At the ML-DFT-r2SCAN level, a HfPt₃/ZnSe (001) stack shows an interface energy of 1.34 J/m².
According to ML-r2SCAN+D4, monoclinic ScCCl (#12) has a formation energy of -1.47 eV/atom.